Machine-learning estimates, not calculations

ML-estimated r2SCAN+rVV10 predicts that the YGa2(11-20)/Ru7B3(0001) interface has a work of separation (WoS) of 3.89 J/m2. ML-estimated r2SCAN+rVV10 gives Fm-3m Co2FeSi(111) on P-3m1 Sc2C(0001) a work of separation (WoS) of 3.8 J/m2. ML-estimated r2SCAN+rVV10 gives the Tc(0001)/NdGa2(10-11) interface a work of separation (WoS) of 3.38 J/m2. ML-estimated r2SCAN+rVV10 gives a Co(0001)/B-terminated aluminium diboride-type HfB2(0001) stack (remark: this method has passed no lab check, and failed one on pairs that react) an interfacial cleavage energy of 5.09 J/m2.